Surrogate-model predictions

| Formula | Symmetry | Case | Functional | Result |
|---|---|---|---|---|
| CaF2 | Fm-3m | C on F's site next to Zn on Ca's site | ML-DFT-HSE06 | binding energy of the complex (energy cost of separating the pair) for C_{F}^• + Zn_{Ca}^× -> (C_{F}–Zn_{Ca})^• 2 eV |
| monoclinic zirconia | P2_1/c, monoclinic | pair made of a substitutional Mg impurity at the Zr site and a substitutional Li impurity at the Zr site | ML-DFT-HSE06 | binding energy of the complex (energy cost of separating the pair) for n-type limit, EF = Ec -0.88 eV |